amorphous Tm0.5Zn0.5O0.91P0.23 on GaN; ML-r²SCAN with hybrid band edges (remark: a learned potential made the glass; this method failed a lab check; 4f levels left out); electron barrier height: 0.69 eV
MoNi14Ga(102) (P4/mmm, no. 123); an ML model of the study of adsorption in HSE06+D4 (starting from r²SCAN's structures); ΔE_H* (HSE06+D4): -1.00 eV
amorphous Ni-Au-P (36 at.% Au and 15 at.% P, balance Ni); ML-r²SCAN (remark: a learned potential made the glass); density: 12.71 g/cm3
MgCdTe2 (Amm2, no. 38); ML-r²SCAN and r²SCAN+rVV10; static relative permittivity: 8.6
Sr dissolved in Ti at 650 K; ML-r²SCAN; ΔG_seg at grain boundaries: -0.48 eV
PaNb3Sn2O9 (Pnnm, no. 58); ML-PBEsol; shear modulus: 51 GPa
1T-TaSe2/GaTe monolayer junction; ML-r²SCAN+rVV10 with HSE06 band edges (remark: this method failed a lab check); n-type SBH: 1.27 eV
VZn3 on H-terminated diamond(110); ML-r²SCAN; specific interface energy γi: 0.35 J m⁻²
RbTlAl2I8 (R-3); ML-r²SCAN+rVV10; CBM effective mass: 1.12 m_e
Tl2Au2P2Se6(110) (C2/m, no. 12), from the bulk band edges; ML-r²SCAN+rVV10; ionization potential: 5.29 eV
R-3m Bi2Te3(0001) on Cmc21 SrBi2Ta2O9(100); ML-r²SCAN+rVV10 (remark: this method failed a lab check); W_sep: 0.30 J m⁻²
V12CoSn3 (Pmmm, no. 47); ML-r²SCAN; bulk modulus K: 157 GPa
HfMoC2 (R3m, no. 160); ML-r²SCAN; bulk modulus K: 300 GPa
crystalline Y3Au/a-HfO2 interface; ML-r²SCAN (remark: a learned potential made the glass); work of separation with slabs frozen at the interface geometry: 3.95 J m⁻²
TiCrRh2 (Pmmn, no. 59); ML-r²SCAN; predicted electronic band gap: 0.00 eV
BiSnSe2I(001) (C2/m, no. 12); ML-r²SCAN+D4; surface energy σ: 0.18 J m⁻²